Machine-learning estimates, not calculations

At the estimated HSE06 level, the Mo_In-Sc_In pair in bixbyite In2O3 shows a binding energy associated with Mo_In(+3) + Sc_In(0) → Mo_In–Sc_In(+3) of 0.15 eV.
According to ML-estimated r2SCAN, Re on Ag moving with a neighbouring V_Ag in Ag in Fm-3m (fcc) has a long-range migration barrier of 1 eV.
At the surrogate r2SCAN level, H(C) diffusing via V(C) in the -1 charge state in 4H-SiC shows a migration energy of 3.18 eV.
At the estimated HSE06 level, Ag on Al's site next to S on O's site in corundum (Al2O3) (remark: shallow levels aren't counted) shows a thermodynamic 0/-1 level above the valence band of 2.55 eV.
At the ML-predicted HSE06 level, a complex of Sr at a Zr site and Ta on the Zr site in baddeleyite (ZrO2) shows a binding energy (positive if they attract) (Sr_Zr(0) + Ta_Zr(+1) → Sr_Zr–Ta_Zr(+1)) of 0.13 eV.
At the ML-HSE06 level, a F_i interstitial next to an extra, interstitial Fe atom in monoclinic HfO2 shows a binding energy for F_i(-1) + Fe_i(+3) → F_i–Fe_i(+2) of 1.11 eV.
According to ML-predicted HSE06, a Cu interstitial paired with a K atom at an interstitial site in α-quartz SiO2 (remark: shallow levels aren't counted) has a ε(+3/+2) − E_V of 0.94 eV.
At the ML-estimated HSE06 level, the Cd_Ga-W_Ga pair in wurtzite GaN shows a binding energy (positive if they attract) (Fermi level at the conduction band's bottom) of 0.36 eV.
At the ML-estimated r2SCAN level, substitutional Te on the O sublattice diffusing with a O vacancy in charge state 0 in HfSiO4 in I41/amd (zircon-type) shows a migration energy of 4.43 eV.
At the ML-HSE06 level, arsenic substituting for calcium complexed with a vanadium interstitial defect in fluorite CaF$_{2}$ shows a binding energy (positive if they attract) (between neutral defects) of 4.47 eV.
According to surrogate HSE06, the first-neighbour pair formed by substitutional Si on the C site and an extra Na atom between lattice sites in diamond has a fixed-charge binding energy for Si_C(0) + Na_i(+1) → Si_C–Na_i(+1) of -0.18 eV.
At the ML-estimated HSE06 level, the nearest-neighbour configuration of Y substituting for Ga and Li at a site normally held by Zn in InGaZnO4 in P2/m (an ordered alloy) (remark: shallow levels aren't counted) shows a +1/0 level relative to the VBM of 0.31 eV.
At the ML-estimated HSE06 level, a single O interstitial immediately neighbouring a single Pd atom replacing Ge in SiGe, ordered as zinc blende (the real alloy is random) (remark: shallow levels aren't counted) shows a thermodynamic -1/-2 level above the valence band of 1.07 eV.
At the surrogate HSE06 level, interstitial F next to interstitial Ni in silicon shows a neutral complex dissociation energy of 0.21 eV.
At the estimated HSE06 level, the La_Al-Ti_Al complex in zinc-blende AlAs shows an energy gain upon La_Al(0) + Ti_Al(-1) → La_Al–Ti_Al(-1) of 0.1 eV.
At the surrogate HSE06 level, Zn on interstitial sites, q = +3 in tetragonal SrTiO3 shows a migration barrier of 1.75 eV.